Estimated by a model fitted to DFT

{"formula": "P4/mmm PdHg(111) on Pm-3m SrMg(100)", "xc": "ML-r2SCAN+rVV10", "work of separation [J/m²]": 2.84}
{"formula": "C2/m CuAl(11-2) on P6322 Ni3N(10-11)", "xc": "ML-r2SCAN+rVV10", "work of separation [J/m²]": 4.36}
{"formula": "cubic ZnSe(111)B on a hexagonal WS2(0001) substrate", "xc": "ML-r2SCAN+rVV10", "work of separation [J/m²]": 0.3}
{"formula": "P-3m1 Ag2F(01-11) on Fm-3m InTe(110)", "xc": "ML-r2SCAN+rVV10", "work of separation [J/m²]": 1.14}
{"formula": "cubic ScPt(111) on a tetragonal BaTiO3(100) substrate", "xc": "ML-r2SCAN+rVV10", "remark": "this method failed a lab check: work of separation", "work of separation [J/m²]": 2.6}
{"formula": "P-6m2 WC(11-20) on Fm-3m LiBr(100)", "xc": "ML-r2SCAN+rVV10", "remark": "this method failed a lab check: work of separation", "work of separation [J/m²]": 0.68}
{"formula": "P63/mmc Nb2GaC(0001) on P63mc CdSe(0001)B", "xc": "ML-r2SCAN+rVV10", "remark": "this method failed a lab check: work of separation", "work of separation [J/m²]": 3.18}
{"formula": "hexagonal Be(10-10) on a tetragonal Hf2Si(001) substrate", "xc": "ML-r2SCAN+rVV10", "work of separation [J/m²]": 3.71}
{"formula": "Fd-3m LuIr2(100) on Pnma CaSnO3(100)", "xc": "ML-r2SCAN+rVV10", "remark": "this method failed a lab check: work of separation", "work of separation [J/m²]": 2.53}
{"formula": "Ca(001)/MoB(110)", "xc": "ML-r2SCAN+rVV10", "remark": "this method has passed no lab check, and failed one on pairs that react", "work of separation [J/m²]": 2.3}
{"formula": "rhombohedral Ti8C5(01-15) on a hexagonal TiB2(0001) substrate", "xc": "ML-r2SCAN+rVV10", "work of separation [J/m²]": 4.78}
{"formula": "bct Pa(101) on a full-Heusler Co2FeAl(111) substrate", "xc": "ML-r2SCAN+rVV10", "work of separation [J/m²]": 5.8}
{"formula": "I4/mmm La2O2Te(101) on R-3m RbHoSe2(11-20)", "xc": "ML-r2SCAN+rVV10", "work of separation [J/m²]": 0.81}
{"formula": "Fm-3m Na2S(110) on F-43m ScNiBi(100)", "xc": "ML-r2SCAN+rVV10", "work of separation [J/m²]": 1.04}
{"formula": "Ca(111)/baddeleyite-type HfO2(−111)", "xc": "ML-r2SCAN+rVV10", "remark": "this method failed a lab check: a work of adhesion's change between two substrates", "work of separation [J/m²]": 1.31}
{"formula": "Fd-3m YNi2(111) on P4/mmm BaNb4O6(001)", "xc": "ML-r2SCAN+rVV10", "work of separation [J/m²]": 2.7}
{"formula": "TiN(001)/α-cristobalite-type SiO2(111)", "xc": "ML-r2SCAN+rVV10", "remark": "this method failed a lab check: a work of adhesion's change between two substrates", "work of separation [J/m²]": 1.52}
{"formula": "cubic ZnSe(111)A on a cubic GaAs(111)B substrate", "xc": "ML-r2SCAN+rVV10", "work of separation [J/m²]": 1.86}
{"formula": "tetragonal PaAs2(001) on an orthorhombic LaRh(010) substrate", "xc": "ML-r2SCAN+rVV10", "work of separation [J/m²]": 1.62}
{"formula": "cubic Sr3SnO(110) on a cubic CdTe(110) substrate", "xc": "ML-r2SCAN+rVV10", "remark": "this method failed a lab check: work of separation", "work of separation [J/m²]": 0.9}
{"formula": "hexagonal Mg(0001) on a cubic Si(111) substrate", "xc": "ML-r2SCAN+rVV10", "remark": "this method failed a lab check: work of separation", "work of separation [J/m²]": 2.06}
{"formula": "zircon GdVO4(110) on a wurtzite-stannite Cu2HgSiS4(110) substrate", "xc": "ML-r2SCAN+rVV10", "work of separation [J/m²]": 0.5}
{"formula": "P2/c ScNbO4(110) on P42/nmc ZrO2(001)", "xc": "ML-r2SCAN+rVV10", "work of separation [J/m²]": 1.82}
{"formula": "body-centered cubic Mo(110) on an orthorhombic CaZrO3(100) substrate", "xc": "ML-r2SCAN+rVV10", "remark": "this method failed a lab check: work of separation", "work of separation [J/m²]": 2.12}